Compound & Space group & Case & Functional & Work function [eV] \\
\hline
IrMn2Si & #216 & (110) face & ML-DFT (r2SCAN) & 4.57 \\